A fitted model's guesses for possibly hypothetical materials:

hexagonal Al<sub>8</sub>MnSmLa<sub>8</sub> (space group P6<sub>3</sub>/mmc)
functional: ML-r2SCAN meta-GGA
remark: 4f moments left out
magnetic moment per atom: 0.053 μ_B/atom

triclinic RhAg<sub>3</sub>Ni<sub>4</sub>Y<sub>3</sub>LiF<sub>24</sub> (space group P-1)
functional: ML-r2SCAN meta-GGA
m<sub>e</sub>* along c: 7.9 m0